Rough figures, taken from calculations and perturbed at random

approximate HSE06 predicts that Sc at a Hf site beside Al substituting for Hf in polar orthorhombic HfO2 (remark: the host may rearrange around Al_Hf–Sc_Hf(0)) has an energy released by the reaction Al_Hf(0) + Sc_Hf(0) → Al_Hf–Sc_Hf(0) of 1.41 eV.
approximate HSE06 gives La on Al's site next to Ti on Al's site in α-Al2O3 in R-3c a E_B (neutral) of -0.04 eV.
approximate HSE06 gives Fe on Ga's site next to N on O's site in beta-Ga2O3 in C2/m (remark: the host may rearrange around Fe_Ga–N_O(+4); Fe_Ga–N_O(+4) may not be converged) a complex binding energy, Fe_Ga(0) + N_O(+4) → Fe_Ga–N_O(+4) of 0.01 eV.
approximate HSE06 gives the Mg_Ga-Zn_Ga pair in ZB GaAs (remark: Mg_Ga–Zn_Ga(-1) may not be converged) a binding energy evaluated at the valence band's top of 0.49 eV.
approximate HSE06 gives a complex of the Cd-on-Ga substitution and a single Ga vacancy at nearest-neighbour separation in wurtzite GaN (remark: Cd_Ga–v_Ga(+1) can rearrange into a lower defect; the host may rearrange around Cd_Ga–v_Ga(+1); Cd_Ga–v_Ga can rearrange into a lower defect) a binding energy of the pair in charge state +1 of 1.62 eV.
approximate HSE06 predicts that the 1NN complex of Y on the Sn sublattice with the Y_Sn substitutional defect in alpha-SnO in P4/nmm has a binding energy (positive if they attract) (Fermi level at the valence band's top) of 0.24 eV.
approximate HSE06 gives the N_O-Zn_In pair in bixbyite In2O3 in Ia-3 a complex binding energy for total charge +1 of 1.76 eV.
approximate HSE06 predicts that the O_N-O_i pair in beta-Si3N4 (remark: the host may rearrange around O_N(-3); some electrons of O_N(-3) may be the host's own; the host may rearrange around O_i(-2)) has a binding energy (Fermi level at the conduction band's bottom) of -0.83 eV.
approximate HSE06 predicts that Ta on Mo's site next to interstitial H in bulk 2H-MoS2 has a binding energy for Ta_Mo(-1) + H_i(0) → Ta_Mo–H_i(-1) of 0.38 eV.
approximate HSE06 predicts that one F atom in an interstitial position as a nearest neighbour of substitutional O on the F site in fluorite CaF2 (remark: the host may rearrange around O_F(+1)) has a binding energy (positive if they attract) (O_F(+1) + F_i(-1) → O_F–F_i(0)) of 1.9 eV.
approximate HSE06 predicts that a single Y atom replacing Zr with La substituting for Zr as its nearest neighbour in HfZrO4 in Pc (an ordered alloy) (remark: the host may rearrange around La_Zr–Y_Zr(+2); the host may rearrange around La_Zr(+2)) has a complex binding energy, La_Zr(+2) + Y_Zr(0) → La_Zr–Y_Zr(+2) of 0.9 eV.
approximate HSE06 gives S on Si's site next to a vacancy of Si in diamond cubic Si in Fd-3m a complex binding energy for total charge -1 of 2.57 eV.
approximate HSE06 gives a gallium atom occupying a tin site beside gallium substituting for tin in tetragonal rutile SnO2 a pair binding energy for a Fermi level at mid-gap of -0.21 eV.
approximate HSE06 gives a complex of a P_Ge substitution and an O interstitial in α-Ge a binding energy (positive if they attract) (Fermi level at the conduction band's bottom) of 0.72 eV.
approximate HSE06 predicts that the Si_Ga substitutional defect with Sn on the In sublattice as its nearest neighbour in In0.5Ga0.5As, with In and Ga in alternate (001) planes (the real alloy is mostly random) has a binding energy (positive if they attract) (Si_Ga(+1) + Sn_In(+1) → Si_Ga–Sn_In(+2)) of -0.27 eV.
approximate HSE06 predicts that the Ga_Mg-V_Mg complex in rock-salt MgO has a binding energy (positive if they attract) (Ga_Mg(+1) + v_Mg(-1) → Ga_Mg–v_Mg(0)) of 0.55 eV.
approximate HSE06 gives O on N's site next to O on N's site in orthorhombic Si2N2O a binding energy (Fermi level at the valence band's top) of -0.5 eV.
approximate HSE06 gives Hf on In's site next to Si on Ga's site in InGaZnO4 in P2/m (an ordered alloy) a binding energy (positive if they attract) (Fermi level at mid-gap) of -0.27 eV.
approximate HSE06 gives Mg replacing a C atom beside an As_C substitution in C in Fd-3m a binding energy of the 0 complex of 2.65 eV.
approximate HSE06 predicts that Na at a Cu site paired with a Cu vacancy in cuprite Cu2O has a binding energy (positive if they attract) (Fermi level at the conduction band's bottom) of 0.41 eV.
approximate HSE06 gives the Sn_Si-F_i pair in alpha-quartz SiO2 in P3221 (remark: Sn_Si–F_i(+1) can rearrange into a lower defect; Sn_Si–F_i can rearrange into a lower defect; the host may rearrange around Sn_Si–F_i(+1); F_i(+1) can rearrange into a lower defect; F_i can rearrange into a lower defect) an energy released by the reaction Sn_Si(0) + F_i(+1) → Sn_Si–F_i(+1) of 0.4 eV.
approximate HSE06 predicts that S on the N sublattice next to the O-on-N substitution in wurtzite AlN has a binding energy of the pair in charge state 0 of 0.94 eV.
approximate HSE06 gives oxygen on the phosphorus site next to silicon replacing a gallium atom in zinc-blende GaP in F-43m a binding energy associated with O_P(-1) + Si_Ga(+1) → O_P–Si_Ga(0) of 0.96 eV.
approximate HSE06 gives a complex of N replacing an O atom and P on the Ge site in α-quartz GeO2 in P3121 a binding energy (attraction positive) for N_O(-1) + P_Ge(+1) → N_O–P_Ge(0) of 1.49 eV.